Surrogate-model predictions

{"formula": "P63/mmc InGaO3(10-12) on Fd-3m Si(111)", "xc": "surrogate r2SCAN+rVV10", "W_sep [J/m^2]": 2.39}
{"formula": "P41212 SiO2(101)/R-3m Ba3As2O8(0001)", "xc": "surrogate r2SCAN+rVV10", "W_sep [J/m^2]": 0.9}
{"formula": "P63/mmc AuSn(0001) on Fdd2 Sr3As4(010)", "xc": "surrogate r2SCAN+rVV10", "remark": "this method failed a lab check: work of separation", "W_sep [J/m^2]": 1.29}
{"formula": "P63/mmc Pt2B(0001) on Pbcn V2C(010)", "xc": "surrogate r2SCAN+rVV10", "W_sep [J/m^2]": 4.25}
{"formula": "Im-3m Na(100) on Pm-3m LuMg(100)", "xc": "surrogate r2SCAN+rVV10", "W_sep [J/m^2]": 0.91}
{"formula": "I4/mcm Mo5Ge3(110)/P212121 BaGeO3(001)", "xc": "surrogate r2SCAN+rVV10", "remark": "this method failed a lab check: work of separation", "W_sep [J/m^2]": 1.13}
{"formula": "R-3 Mo3Te4(01-12)/I4/mmm Th2N2Te(101)", "xc": "surrogate r2SCAN+rVV10", "remark": "this method failed a lab check: work of separation", "W_sep [J/m^2]": 0.61}
{"formula": "Pm-3m RbCaF3(110)/Pnma YF3(010)", "xc": "surrogate r2SCAN+rVV10", "W_sep [J/m^2]": 1.05}